Output of a DFT surrogate for materials that may not exist (not first-principles results)

Within ML-r²SCAN shifted to the HSE06 gap, Sc6Ti6SiGe2O27 [P2/m] is found to have a refractive index at 589 nm of 2.2.

Within ML-DFT (r2SCAN), Fr2LiAt2IrBr7 [P-3m1] is found to have a r2SCAN gap without the coupling of 0.6 eV.